Estimates for ideal, clean interfaces

Al(110) on CoGa₃(111) | ML-predicted r2SCAN+rVV10 | work per unit area to separate the interface into two free surfaces 2.11 J/m2
I-42d AgInTe2(110) on P213 RuSi(110) | ML-predicted r2SCAN+rVV10 | work per unit area to separate the interface into two free surfaces 1.63 J/m2
PdCoO₂(01-12) on Cu₂ZnSiS₄(010) | ML-predicted r2SCAN+rVV10 (remark: this method failed a lab check: work of separation) | work per unit area to separate the interface into two free surfaces 0.97 J/m2
P63mc MoN(11-20) on Pm-3m FeCo(110) | ML-predicted r2SCAN+rVV10 | work per unit area to separate the interface into two free surfaces 3.65 J/m2
ScGe₂(010) on KCl(110) | ML-predicted r2SCAN+rVV10 (remark: this method failed a lab check: work of separation) | work per unit area to separate the interface into two free surfaces 0.37 J/m2
Sc₂C(0001) on Y₃Ge₅(001) | ML-predicted r2SCAN+rVV10 | work per unit area to separate the interface into two free surfaces 2.74 J/m2
Hf(0001) on a β-gallia-structured Al₂O₃(100) substrate | ML-predicted r2SCAN+rVV10 (remark: this method failed a lab check: a work of adhesion's change between two substrates) | reversible work per unit area to separate the interface into two free surfaces 1.31 J/m2
MoP₂(010) on AlGaN₂(010) [wurtzite (10-10)] | ML-predicted r2SCAN+rVV10 (remark: this method failed a lab check: work of separation) | work per unit area to separate the interface into two free surfaces 2.17 J/m2
Ca₃WO₆(010) on LaLuO₃(100) | ML-predicted r2SCAN+rVV10 | work per unit area to separate the interface into two free surfaces 2.57 J/m2
HfC(100) on TbN(100) | ML-predicted r2SCAN+rVV10 (remark: this method failed a lab check: work of separation) | work per unit area to separate the interface into two free surfaces 1.38 J/m2
rock-salt NbN(100) on SrHg(110) | ML-predicted r2SCAN+rVV10 | work per unit area to separate the interface into two free surfaces 1.26 J/m2
Ta₂B(211) on AgScO₂(11-20) | ML-predicted r2SCAN+rVV10 (remark: this method failed a lab check: work of separation) | work per unit area to separate the interface into two free surfaces 2.63 J/m2